## SrLaGaTiO6 (space group P21/m), (111) surface
ML-r2SCAN results
ionization potential: 6.19 eV

## RuNiB (space group P4/mbm, #127)
ML-r2SCAN, quasi-harmonic to first order results
mean linear thermal expansion at 300 K by r2SCAN: 8.2 10⁻⁶/K

## Li2CaMn2CoS2O12 (space group P-1, #2)
ML-HSE06 results
predicted band gap: 4.33 eV

## CaTi4(SbO4)6 (space group R-3), (10-14) surface, from the bulk band edges
ML-HSE06 results
ionization potential: 8.58 eV

## Sc6MgHf2 (space group P-6m2, #187), (10-10) slab
ML-RPBE results
adsorption energy of CH3 by RPBE: -0.13 eV

## Fm-3m Au (110)/P4/nmm LaCuOS (101) contact
ML-r2SCAN+rVV10 with HSE06 band edges results
remark: this method failed a lab check
electron barrier: 1.99 eV

## Ba2CeIrO6 (space group I-4), (101) surface
ML-r2SCAN results
work function: 2.87 eV

## C2 Ni5Ge3 (100)/P6_3/mmc LiNbO2 (0001) contact
ML-r2SCAN+rVV10 with HSE06 band edges results
remark: this method failed a lab check
electron barrier: 2.13 eV

## AgInAsO5 (space group I4/mmm, #139), (001) slab
ML-r2SCAN+rVV10 results
surface energy: 0.79 J/m2

## Sn3Si7C8N2 (space group P-4m2)
ML-r2SCAN results
formation energy: -0.22 eV/atom

## PbIn2O4 (space group Fd-3m, #227), vacant lead site
ML-r2SCAN with HSE06 band edges results
remark: further charges may be stable
transition level above valence band (+1/0): 0.68 eV

## TlAl3S5 (space group C2/m, #12)
ML-r2SCAN results
electronic permittivity by r2SCAN: 5.01

## Zr3Sn/a-SiO2 interface
ML-r2SCAN results
remark: a learned potential made the glass
unrelaxed work of separation: 1.30 J/m²

## Ge10H9BrN2O3 (space group P-1)
ML-r2SCAN+rVV10 results
hole mass: 2.02 m_e

## Sr2Ca3CdO6 (space group Pc, #7)
ML-r2SCAN results
electron effective mass: 0.45 m_e

## LiCdN (space group R3m), (11-20) surface
ML-r2SCAN results
work function: 3.86 eV

## BeC4N6 (space group Aem2, #39), C_N–N_C double antisite, charge: 0
ML-r2SCAN+rVV10 results
energy to exchange two nearby atoms: 1.73 eV

## Mg2TiPt3 (space group P4/mmm)
ML-r2SCAN results
predicted band gap: 0.00 eV

## BaLa2O4 (space group Pnma, #62), nitrogen atom occupying an oxygen lattice site, defect formation energy minimized over growth conditions
ML-r2SCAN with HSE06 band edges results
remark: further charges may be stable
formation energy with Fermi level in mid gap: 1.35 eV

## Sc3Pd4Ge2Si2 (space group Immm, #71)
ML-r2SCAN results
shear modulus: 71 GPa

## monolayer PdSe2 on Ir(111)
ML-r2SCAN+rVV10 with HSE06 band edges results
remark: this method failed a lab check
electron barrier: 1.06 eV

## a-B0.8Ge0.2O1.6 deposited on GaN
ML-r2SCAN with hybrid band edges results
remark: a learned potential made the glass; this method failed a lab check
electron barrier: 3.57 eV

## Ba4Cu3Zn2P5 (space group P6_3/mmc, #194)
ML-r2SCAN results
shear modulus: 39.9 GPa

## BaCoSeO5 (space group C2/c, #15)
ML-HSE06 results
predicted band gap: 2.90 eV

## Sr3GeS6 (space group P2_1/c, #14)
ML-r2SCAN results
predicted band gap: 2.30 eV

## MgIr2/GaAs (001)
ML-r2SCAN results
interface energy: 0.65 J/m²

## Rb2Th2S5 (space group Cmce, #64)
ML-r2SCAN+rVV10 results
bulk modulus: 53 GPa

## Mg2NiNbO6 (space group P1), at 300 K
ML-r2SCAN+U results
isotopically pure lattice thermal conductivity: 7.1 W/(m K)

## CdSnAsP (space group Cc)
ML-G0W0 with spin-orbit coupling results
predicted band gap: 0.60 eV

## Dy2TaNb(AsO4)4(SO4)2 (space group P1)
ML-HSE06 results
formation energy: -2.03 eV/atom

## Ba3In3Si2 (space group Cmcm, #63), (130) slab
ML-r2SCAN results
work function: 2.96 eV

## Y3Al6Ga2Cu3 (space group Amm2, #38)
ML-r2SCAN results
bulk modulus: 94 GPa